Estimated by a model fitted to DFT

Within ML-r²SCAN+rVV10, Pmn21 Cu2HgSiS4(010) on Pmc21 AlGaN2(010) [wurtzite (10-10)] is found to have a work per unit area to separate the interface into two free surfaces of 0.74 J/m2.
SrS2(100) on an AlN(10-10) substrate was studied in ML-r²SCAN+rVV10, where its work per unit area to separate the interface into two free surfaces equals 0.91 J/m2.
Fm-3m VN(100) on Fm-3m Li2Se(110) was studied in ML-r²SCAN+rVV10 (remark: this method failed a lab check: work of separation), where its work per unit area to separate the interface into two free surfaces equals 0.74 J/m2.
Within ML-r²SCAN+rVV10, NbC(100) on a LaGa2(0001) substrate is found to have a work per unit area to separate the interface into two free surfaces of 1.99 J/m2.
Within ML-r²SCAN+rVV10, P63/mmc MoS2(0001) on F-43m ZnSe(110) is found to have a work per unit area to separate the interface into two free surfaces of 0.25 J/m2.
Within ML-r²SCAN+rVV10, FePt(001) on a hexagonal MoS2(0001) substrate (remark: this method failed a lab check: work of separation) is found to have a work per unit area to separate the interface into two free surfaces of 1.79 J/m2.
Cd(0001) on a Sr2SnS4(100) substrate was studied in ML-r²SCAN+rVV10 (remark: this method failed a lab check: work of separation), where its work per unit area to separate the interface into two free surfaces equals 0.49 J/m2.
P21/m Pt6Si5(001) on F-43m GaSb(110) was studied in ML-r²SCAN+rVV10 (remark: this method failed a lab check: work of separation), where its work per unit area to separate the interface into two free surfaces equals 1.74 J/m2.